A fitted model's guesses for possibly hypothetical materials (not first-principles results).

film of a-La₀.₇Sc₀.₃O₁.₅ on 4H-SiC by ML-r2SCAN with hybrid band edges (remark: a learned potential made the glass; this method failed a lab check) → conduction band discontinuity (La₀.₇Sc₀.₃O₁.₅ minus 4H-SiC) 0.2 eV